Output of a DFT surrogate

formula; functional; valence band lineup (NaCl measured from HfSe3) [eV]
Fm-3m NaCl(110) on P21/m HfSe3(101); ML-r2SCAN+rVV10 with HSE06 band edges; -2.8